monoclinic HfAg2Ba2Se5 (space group C2/m) / ML-r²SCAN+rVV10 and r²SCAN / frequency of the most intense IR-active phonon 96 cm⁻¹
SrIr2O6 (space group R3) / ML-r²SCAN / phonon zero-point energy EZP 66.5 meV atom⁻¹
Rb2CsGaAs2 (space group Ibam), (100) surface / ML-r²SCAN+rVV10 / predicted surface band gap 0.74 eV
SrAuCo4 (space group Cmcm) / ML-r²SCAN / imaginary dielectric function ε2 (interband only) at 0.75 eV 48.7
V5Al17 (space group I4/mmm) / ML-r²SCAN / maximum plasma frequency 2.20 eV
SrPd2O3 (space group R-3m), at 300 K / ML-r²SCAN / cutoff frequency for 50% of the phonon heat transport 69.0 cm⁻¹
tetragonal Rh3Ir4Sr2Sb (space group P-4m2) / ML-r²SCAN / minimum plasma energy ħω_p 1.79 eV
tetragonal AgK5O2Se (space group P4/mmm), N substituting for O (N_O) / ML-r²SCAN+rVV10, against HSE06's band edges / energy separation between the deepest defect level and the nearest band edge 0.84 eV